Machine-learning estimates, not calculations

Compound; Symmetry; System; Method; Result
C; Fd-3m; Ge on C's site next to interstitial N; ML-estimated hybrid DFT (HSE06); pair binding energy ((Ge_{C}–N_{i})^+1 formed from Ge_{C}^0 + N_{i}^+1, positive = bound) 0.53 eV
α-quartz SiO2; P3221; Sc on Si's site next to interstitial Cr; ML-estimated hybrid DFT (HSE06); pair binding energy ((Sc_{Si}–Cr_{i})^0 formed from Sc_{Si}^-1 + Cr_{i}^+1, positive = bound) 1.56 eV
4H-SiC; P63mc; carbon antisite on the silicon site next to vanadium in an interstitial position; estimated hybrid DFT (HSE06); pair binding energy ((C_{Si}–vanadium_{i})^+3 formed from C_{Si}^0 + vanadium_{i}^+3, positive = bound) 2 eV
β-Ga2O3; C2/m; tungsten incorporated on the gallium sublattice next to vanadium in an interstitial position; estimated hybrid DFT (HSE06); pair binding energy (neutral pair from neutral constituents, positive = bound) 0.79 eV
Si; -; Te_{Si}–Li_{i} complex; ML-hybrid DFT (HSE06); pair binding energy (E_F at the VBM, positive = bound) -0.74 eV
InGaZnO4; P2/m; Cd_{Zn}–F_{i} complex, ordered alloy phase; ML-hybrid DFT (HSE06); pair binding energy ((Cd_{Zn}–F_{i})^+1 formed from Cd_{Zn}^0 + F_{i}^+1, positive = bound) 0.19 eV
sapphire (Al2O3); -; I_{O}–N_{O} complex; surrogate hybrid DFT (HSE06); pair binding energy ((I_{O}–N_{O})^+5 formed from I_{O}^+2 + N_{O}^+3, positive = bound) -0.46 eV
InP; -; Na_{In}–Li_{i} complex; estimated hybrid DFT (HSE06); pair binding energy (neutral pair from neutral constituents, positive = bound) 1.78 eV
AlN; -; C_{Al}–Ca_{Al} complex; surrogate hybrid DFT (HSE06); pair binding energy ((C_{Al}–Ca_{Al})^-2 formed from C_{Al}^-1 + Ca_{Al}^-1, positive = bound) 0.34 eV
zinc-blende GaAs; F-43m; Ag on Ga's site next to Ga on As's site; ML-estimated hybrid DFT (HSE06); pair binding energy (neutral pair from neutral constituents, positive = bound) 1.31 eV
Ge; -; Cl_{Ge}–La_{Ge} complex; ML-hybrid DFT (HSE06); pair binding energy (neutral pair from neutral constituents, positive = bound) 2.2 eV
polar orthorhombic HfO2; Pca21; Ag_{Hf}–Co_{i} complex; ML-predicted hybrid DFT (HSE06); pair binding energy (neutral pair from neutral constituents, positive = bound) 7.01 eV
BN; F-43m; F on N's site next to interstitial vanadium (V, which isn't a vacancy); surrogate hybrid DFT (HSE06); pair binding energy ((F_{N}–vanadium_{i})^-1 formed from F_{N}^0 + vanadium_{i}^-1, positive = bound) 3.39 eV
2H-WS2; P63/mmc; B on W's site next to Re on W's site; surrogate hybrid DFT (HSE06); pair binding energy ((B_{W}–Re_{W})^-2 formed from B_{W}^-2 + Re_{W}^0, positive = bound) 1.09 eV
zircon-type HfSiO4; -; As_{O}–B_{Si} complex; surrogate hybrid DFT (HSE06); pair binding energy ((As_{O}–B_{Si})^+2 formed from As_{O}^+3 + B_{Si}^-1, positive = bound) 3.9 eV
ZrSiO4; I41/amd; W on Zr's site next to interstitial Ni; ML-hybrid DFT (HSE06); pair binding energy (neutral pair from neutral constituents, positive = bound) 0.84 eV